Calculated results with some random noise added

{"compound": "La2O3", "space_group": "P-3m1", "system": "Cu migration by the interstitial mechanism, hexagonal, charge +1", "method": "approximate r2SCAN", "migration barrier (within the (0 0 1) plane) [eV]": 0.59}
{"compound": "Al2O3", "system": "Au interstitial in charge state +1, θ-phase", "method": "approximate r2SCAN", "activation energy for migration (along [0 1 0]) [eV]": 0.42}